Estimated by a model fitted to DFT

estimated r2SCAN meta-GGA predicts that Si migration by the interstitial mechanism in GaSb (space group F-43m) (zinc-blende, charge -2) has a migration barrier of 0.86 eV.

ML-HSE06 hybrid DFT gives Ta(i) migration in Si (doubly positive) a migration barrier of 2.38 eV.

surrogate r2SCAN meta-GGA predicts that Zr migration by the interstitial mechanism in SnO2 (space group P42/mnm) (rutile, charge +2) has a migration barrier of 1.43 eV.

surrogate r2SCAN meta-GGA gives Br migration by the vacancy mechanism in TiN (space group Fm-3m) (rock-salt, on N's site, paired with a vacancy of N) a migration barrier of 3.5 eV.

ML-predicted r2SCAN meta-GGA predicts that P(i) migration in bixbyite In2O3 (space group Ia-3, no. 206) (singly negative) has a migration barrier of 1.63 eV.

ML-estimated r2SCAN meta-GGA predicts that Sb(i) migration in rutile GeO2 (space group P42/mnm, no. 136) (net charge +5) has a migration barrier of 2.12 eV.

ML-estimated r2SCAN meta-GGA predicts that Si migration by the interstitial mechanism in Al2O3 (space group R-3c) (corundum, charge +2) has a migration barrier of 2.64 eV.

ML-estimated HSE06 hybrid DFT gives S migration by the interstitial mechanism in YF3 (space group Pnma) (orthorhombic, charge 0) a migration barrier of 0.68 eV.

ML-predicted r2SCAN meta-GGA predicts that Cu(i) migration in 3C-SiC (space group F-43m, no. 216) (net charge 0) has a migration barrier of 1.48 eV.

estimated HSE06 hybrid DFT predicts that Ta migration by the interstitial mechanism in Si2N2O (space group Cmc21) (orthorhombic, charge +3) has a migration barrier of 1.23 eV.

surrogate HSE06 hybrid DFT predicts that N migration by the interstitial mechanism in GaP (space group F-43m) (zinc-blende, charge -1) has a migration barrier of 1.62 eV.

estimated HSE06 hybrid DFT predicts that the Br–vacancy pair moving on the O sublattice in garnet Al5Y3O12 (space group Ia-3d, no. 230) (triply positive) has a migration barrier of 2.16 eV.

ML-estimated r2SCAN meta-GGA predicts that Mo(i) migration in β-Ga2O3 (space group C2/m, no. 12) (triply positive) has a migration barrier of 1.39 eV.

estimated HSE06 hybrid DFT predicts that Pd migration by the interstitial mechanism in BAs (space group F-43m) (zinc-blende, charge +2) has a migration barrier of 1.84 eV.

ML-predicted r2SCAN meta-GGA predicts that Cr(i) migration in ZnTe (triply positive) has a migration barrier of 1.2 eV.

estimated r2SCAN meta-GGA predicts that Ga(i) migration in bulk 2H-WS2 (space group P63/mmc, no. 194) (singly positive) has a migration barrier of 1.23 eV.

ML-predicted r2SCAN meta-GGA gives Ru(i) migration in diamond-cubic C (space group Fd-3m, no. 227) (doubly positive) a migration barrier of 3.28 eV.

surrogate r2SCAN meta-GGA gives interstitial vanadium diffusion in β-Si3N4 (space group P63/m, no. 176) (net charge 0) a migration barrier of 0.7 eV.

surrogate r2SCAN meta-GGA predicts that F(i) migration in GaAs (singly positive) has a migration barrier of 1.34 eV.

ML-predicted r2SCAN meta-GGA gives N(i) migration in tetragonal SnO (space group P4/nmm, no. 129) (triply negative) a migration barrier of 1.21 eV.

ML-r2SCAN meta-GGA predicts that He(i) migration in Ir has a migration barrier of 0.42 eV.

estimated r2SCAN meta-GGA predicts that the K–vacancy pair moving on the Al sublattice in AlN (net charge -5) has a migration barrier of 2.76 eV.

ML-r2SCAN meta-GGA predicts that Ag migration by the interstitial mechanism in Cu2O (space group Pn-3m) (cuprite, charge +2) has a migration barrier of 0.54 eV.

surrogate r2SCAN meta-GGA gives N migration by the interstitial mechanism in InP (space group F-43m) (zinc-blende, charge -1) a migration barrier of 1.43 eV.